Approximate values: calculated results with some random noise added.

For a vacant silicon site adjacent to a hydrogen interstitial defect (Va(Si)–Hᵢ) in zinc-blende Si₀.₅Ge₀.₅ (F4̄3m, an ordered alloy), the pair binding energy (Va(Si)⁰ + Hᵢ¹⁻ ⇌ (Va(Si)–Hᵢ)¹⁻, isolated defects minus complex) expected from approximate r2SCAN meta-GGA is about 2.16 eV.
Estimated pair binding energy (Sc(Hf)⁰ + Va(O)²⁺ ⇌ (Sc(Hf)–Va(O))²⁺, isolated defects minus complex) for substitutional scandium on the hafnium site adjacent to a vacant oxygen site (Sc(Hf)–Va(O)) in monoclinic ordered Hf₀.₅Zr₀.₅O₂ (Pc, an ordered alloy) (approximate PBE0): about 0.93 eV.
Based on approximate HSE06 hybrid DFT, the pair binding energy (Ca(Al)¹⁻ + Hf(Al)¹⁻ ⇌ (Ca(Al)–Hf(Al))²⁻, isolated defects minus complex) for substitutional calcium on the aluminum site adjacent to substitutional hafnium on the aluminum site (Ca(Al)–Hf(Al)) in alpha-aluminum oxide is estimated at 0.2 eV.
Approximate HSE06 hybrid DFT puts the pair binding energy (C(Al)¹⁻ + Hᵢ¹⁺ ⇌ (C(Al)–Hᵢ)⁰, isolated defects minus complex) for C on Al's site next to interstitial H in alpha-Al2O3 (R-3c) at 3.8 eV.
In approximate r2SCAN meta-GGA, the pair binding energy (Si(Sc)¹⁻ + Si(Sc)¹⁺ ⇌ (Si(Sc)–Si(Sc))⁰, isolated defects minus complex) associated with substitutional silicon on the scandium site adjacent to substitutional silicon on the scandium site (Si(Sc)–Si(Sc)) in cubic scandia is 0.4 eV.
Our approximate r2SCAN meta-GGA estimate of the pair binding energy (Na(Sn)¹⁻ + Na(Sn)¹⁻ ⇌ (Na(Sn)–Na(Sn))²⁻, isolated defects minus complex) for substitutional sodium on the tin site adjacent to substitutional sodium on the tin site (Na(Sn)–Na(Sn)) in alpha-tin monoxide is 0.08 eV.
We report the approximate HSE06 hybrid DFT pair binding energy (Va(O)⁰ + Va(O)¹⁺ ⇌ (Va(O)–Va(O))¹⁺, isolated defects minus complex) for an oxygen divacancy (Va(O)–Va(O)) in zircon-type ZrSiO₄ as 1.40 eV.
Estimated pair binding energy (Sc(Hf)¹⁻ + Va(O)²⁻ ⇌ (Sc(Hf)–Va(O))³⁻, isolated defects minus complex) for substitutional scandium on the hafnium site adjacent to a vacant oxygen site (Sc(Hf)–Va(O)) in monoclinic ordered Hf₀.₅Zr₀.₅O₂ (Pc, an ordered alloy) (approximate PBE0): -0.42 eV.
Going by approximate PBE0, the pair binding energy (C(N)¹⁺ + Va(Al)¹⁺ ⇌ (C(N)–Va(Al))²⁺, isolated defects minus complex) for substitutional carbon on the nitrogen site adjacent to a vacant aluminum site (C(N)–Va(Al)) in AlN (aluminum nitride) (remark: C_N–v_Al(+2) can rearrange into a lower defect; C_N–v_Al(+2) may not be converged; C_N–v_Al can rearrange into a lower defect; v_Al can rearrange into a lower defect) should be about 5.9 eV.
With the approximate r2SCAN meta-GGA functional, the pair binding energy (N(O)¹⁻ + Va(O)²⁺ ⇌ (N(O)–Va(O))¹⁺, isolated defects minus complex) for substitutional nitrogen on the oxygen site adjacent to a vacant oxygen site (N(O)–Va(O)) in monoclinic ordered Hf₀.₅Zr₀.₅O₂ (Pc, an ordered alloy) (remark: a level of N_O–v_O may be missing) works out to about 0.70 eV.
The value we adopt for the approximate PBE0 pair binding energy (F(O)¹⁺ + Va(Be)²⁻ ⇌ (F(O)–Va(Be))¹⁻, isolated defects minus complex) of F on O's site next to a vacancy of Be in wurtzite BeO (P63mc) is about 2.60 eV.
In the approximate r2SCAN meta-GGA description of substitutional beryllium on the gallium site adjacent to a vacant arsenic site (Be(Ga)–Va(As)) in GaAs (gallium arsenide) (remark: v_As can rearrange into a lower defect), the pair binding energy (Be(Ga)¹⁻ + Va(As)³⁺ ⇌ (Be(Ga)–Va(As))²⁺, isolated defects minus complex) is about 1.0 eV.
System: substitutional boron on the aluminum site adjacent to substitutional scandium on the aluminum site (B(Al)–Sc(Al)) in AlN (aluminum nitride); functional: approximate HSE06 hybrid DFT; pair binding energy (B(Al)¹⁺ + Sc(Al)⁰ ⇌ (B(Al)–Sc(Al))¹⁺, isolated defects minus complex): about 0.5 eV.
In the case of Be on Ga's site next to N on O's site in β-Ga2O3 (C2/m), the pair binding energy (Be(Ga)¹⁻ + N(O)¹⁻ ⇌ (Be(Ga)–N(O))²⁻, isolated defects minus complex) from approximate PBE0 is about -0.7 eV.
In this work, the pair binding energy (O(S)⁰ + Va(S)⁰ ⇌ (O(S)–Va(S))⁰, isolated defects minus complex) for substitutional oxygen on the sulfur site adjacent to a vacant sulfur site (O(S)–Va(S)) in tungstenite (tungsten disulfide) (P6₃/mmc) at the approximate HSE06 hybrid DFT level is -0.2 eV.
